ML estimates

We ran ML-r2SCAN meta-GGA on amorphous AsSeS (atomic ratio As:Se:S = 17:59:24) (remark: a learned potential made the glass) and found that its static dielectric constant is 8.0.

When amorphous Ta₂₄.₃Sn₅O₇₀.₇ is calculated with ML-r2SCAN meta-GGA (remark: a learned potential made the glass), the static dielectric constant is 17.8.

We ran ML-r2SCAN meta-GGA on amorphous GeSeS (atomic ratio Ge:Se:S = 26:46:28) (remark: a learned potential made the glass) and found that its static dielectric constant is 6.67.

When amorphous Ta–Ge–Sn–O (13.4 at.% Ta, 10.6 at.% Ge, 7.2 at.% Sn and 68.9 at.% O) is calculated with ML-r2SCAN meta-GGA (remark: a learned potential made the glass), the static dielectric constant is 12.5.

We ran ML-r2SCAN meta-GGA on amorphous Hf62Al33Ta5 oxide (remark: a learned potential made the glass) and found that its static dielectric constant is 16.0.

When amorphous GaSbTe (atomic ratio Ga:Sb:Te = 10:34:56) is calculated with ML-r2SCAN meta-GGA (remark: a learned potential made the glass), the static dielectric constant is 35.9.

We ran ML-r2SCAN meta-GGA on amorphous Ge32P4Te64 (remark: a learned potential made the glass) and found that its static dielectric constant is 27.5.

When amorphous Hf–Al–O–N (28.8 at.% Hf, 8.6 at.% Al, 47 at.% O and 15.7 at.% N) is calculated with ML-r2SCAN meta-GGA (remark: a learned potential made the glass), the static dielectric constant is 19.5.

When amorphous Zr–Sr–Ba–O (23.4 at.% Zr, 12.3 at.% Sr, 2.7 at.% Ba and 61.7 at.% O) is calculated with ML-r2SCAN meta-GGA (remark: a learned potential made the glass), the static dielectric constant is 18.2.

When amorphous SbTeSe (atomic ratio Sb:Te:Se = 7:74:19) is calculated with ML-r2SCAN meta-GGA (remark: a learned potential made the glass), the static dielectric constant is 36.0.

When amorphous CaInGe (atomic ratio Ca:In:Ge = 40:19:41) is calculated with ML-r2SCAN meta-GGA (remark: a learned potential made the glass), the static dielectric constant is 19.2.

When amorphous Hf–Nb–O–N (33.5 at.% Hf, 2.5 at.% Nb, 45.4 at.% O and 18.6 at.% N) is calculated with ML-r2SCAN meta-GGA (remark: a learned potential made the glass), the static dielectric constant is 23.5.

We ran ML-r2SCAN meta-GGA on amorphous Mg–Si–O–N (25.6 at.% Mg, 20.1 at.% Si, 30.9 at.% O and 23.3 at.% N) (remark: a learned potential made the glass) and found that its static dielectric constant is 9.4.

When amorphous B–Hf–O–N (31.1 at.% B, 12.1 at.% Hf, 28.4 at.% O and 28.4 at.% N) is calculated with ML-r2SCAN meta-GGA (remark: a learned potential made the glass), the static dielectric constant is 9.4.

We ran ML-r2SCAN meta-GGA on amorphous Hf₂₇La₅.₁Ti₂.₁O₆₅.₈ (remark: a learned potential made the glass) and found that its static dielectric constant is 20.5.

We ran ML-r2SCAN meta-GGA on amorphous Al–Na–Ti–O (29.3 at.% Al, 12.4 at.% Na, 2.7 at.% Ti and 55.6 at.% O) (remark: a learned potential made the glass) and found that its static dielectric constant is 8.1.